To the reader: each result here is what a machine-learned model estimates the named functional would give, not a calculation or measurement. Some random noise has been added.

Estimated interstitial binding energy (relative to the existing neutral cluster and a distant neutral interstitial, positive if bound) for a vacancy with two P on neighbouring lattice sites in diamond cubic Si with an extra Ta atom between lattice sites attached (ML-HSE06): 3.0 eV.
The ML-HSE06 prediction for the pair binding energy (isolated defects minus complex) for neutral defects of a vacancy of N next to interstitial Mo in wurtzite GaN (P63mc) is about 3.3 eV.
For interstitial Li at the germanium(110) face beneath a layer of Y₃Si₅ (AlB2 type with ordered vacancies) (remark: an idealized interface), the ML-r²SCAN bulk-to-interface transfer energy (dopant energy at the best interface site minus that in the semiconductor) is -0.8 eV.
ML-HSE06 overall cluster binding energy (all species neutral, positive when more stable than the fully separated parts) for a vacancy with two In and one S on neighbouring lattice sites in α-germanium: about 4.13 eV.
ML-r²SCAN puts the segregation energy per dopant atom for TaSn₂ (relaxed from COD 1527604) on silicon(001) with an extra Ag atom between lattice sites at the interface (remark: an idealized interface) at about -2.61 eV.
Question: For the N interstitial placed at the calcium-on-silicon(111) interface (remark: an idealized interface), what is the segregation energy in ML-r²SCAN? Answer: -2.3 eV.
We report the ML-HSE06 binding energy of the complex for neutral defects (positive if bound) for Mg on Si's site next to Ni on Si's site in diamond cubic Si (Fd-3m) as 1.4 eV.
The predicted work of separation after relaxation for an overlayer of palladium(111) on barium oxide (001) with C at 11.3 atoms per nm² at the buried interface (remark: this method failed a lab check: a work of adhesion's change between two substrates), using ML-r2SCAN+rVV10, is 2.20 J/m2.
This section concerns the (N(O)–Ag(i)) defect complex in cuprite (cuprous oxide), whose complex binding energy (positive means attraction) for neutral defects in ML-HSE06 is 2.0 eV.
Estimated binding energy (positive if they attract) (between neutral defects) for Hf_{Si}-Hf_{Si} in diamond cubic silicon (Fd-3m) (ML-HSE06): 1.4 eV.
